Surrogate-model predictions for materials that may not exist

crystalline Ti3ZrN4 on amorphous HfSiO4; ML-DFT-r2SCAN (remark: a learned potential made the glass; this method failed a lab check); WF_eff 3.8 eV
rhombohedral Al2SbP [R3m, #160], P-on-Al antisite defect, in the growth that favours it most; ML-r²SCAN+rVV10 with HSE06 band edges (remark: further charges may be stable); defect formation energy E^f for a mid-gap Fermi level 2.5 eV
tetragonal titanium diboride(103) [I4/mmm, #139]; ML-DFT-r2SCAN; work function 4.6 eV
trigonal ZrIr4Pt [P-3m1, #164]; ML-DFT-r2SCAN; plasma frequency 5.1 eV
junction between GaSb and In0.375Al0.25Ga0.375Sb, strained to GaSb (001); ML-HSE06 + spin-orbit coupling (remark: this method failed a lab check); Ec(In0.375Al0.25Ga0.375Sb) - Ec(GaSb) 0.1 eV
triclinic Zn2In2Te2AsP [P-1, #2]; ML-r²SCAN+rVV10; predicted E_gap 1.0 eV
junction between β-AlGa0.75In0.25O3 and β-In0.5Al0.5GaO3, strained to β-Al0.75In0.5Ga0.75O3 (001); an ML model of a dielectric-dependent hybrid + spin-orbit coupling (remark: this method failed a lab check); Ev(β-AlIn0.25Ga0.75O3) - Ev(β-Al0.5In0.5GaO3) -0.3 eV
amorphous B (ρ = 2.869 g/cm³); ML-r²SCAN+rVV10 (remark: a learned potential made the glass); Young's modulus 469 GPa
ZnSnAs2 (110) grown on Ga7Te10 (01-12); ML-r²SCAN+rVV10 with HSE06 band edges; Ev(ZnSnAs2) - Ev(Ga7Te10) 0.2 eV
SnBr4 [P-1]; ML-r²SCAN+rVV10; hole effective mass mh* 4 m_0
ML WSSe (Se side down) supported on HfSiS; ML-r²SCAN+rVV10 with HSE06 band edges (remark: this method failed a lab check); n-SBH 1.5 eV
tetragonal Tm2Ag2Hg(201) [P4/mbm, #127]; an ML model of the study of adsorption in HSE06+D4 (starting from r²SCAN's structures); hydrogen adsorption energy E_ads at the HSE06-D4 level -0.9 eV
Rb3NaMn2O8 [P-3m1]; ML-r²SCAN+U (remark: without LO-TO splitting); highest phonon wavenumber at q = 0 (without LO–TO splitting) 938 cm^-1
film of La3Nb on a-Al2O3; ML-DFT-r2SCAN (remark: a learned potential made the glass; this method failed a lab check); WF_eff 3.4 eV
Se6H5ClLi2Br [P21/c]; ML-DFT-HSE06; predicted E_gap 2.4 eV
cubic Mg3BiO [Pm-3m, #221]; ML-DFT-HSE06; predicted E_gap 0.0 eV
junction between SrSnO3 and NaNbO3, strained to K0.5Ag0.5Ta0.75Sb0.25O3 (001); an ML model of a dielectric-dependent hybrid + spin-orbit coupling (remark: this method failed a lab check); Ev(SrSnO3) - Ev(NaNbO3) -0.7 eV
two-layer MoTeSe4; ML-r²SCAN+rVV10 (remark: this method failed a lab check); work of separation W_sep 0.31 J/m²
monoclinic C11H11CdN3O8 [P21, #4]; ML-r²SCAN+rVV10; electron band mass 10 m_0
tetragonal La2Au4Zn3In [P-4m2, #115]; ML-DFT-r2SCAN; ΔEf -0.6 eV per atom
tetragonal Er5ScGa3Co3Ni4 [I4/mmm, #139]; ML-DFT-r2SCAN (remark: 4f levels left out); predicted E_gap 0.0 eV
trigonal ZnTa2S6 [P-31m, #162]; ML-DFT-HSE06; predicted E_gap 0.8 eV
junction between β-Al1.25In0.5Ga0.25O3 and β-Ga0.5Al1.5O3, strained to β-AlGaO3 (010); an ML model of a dielectric-dependent hybrid + spin-orbit coupling (remark: this method failed a lab check); Ev(β-Al1.25In0.5Ga0.25O3) - Ev(β-Al1.5Ga0.5O3) 0.1 eV
tetragonal RuRh2In4 [I4/mmm, #139]; ML-DFT-r2SCAN; plasma frequency 4.3 eV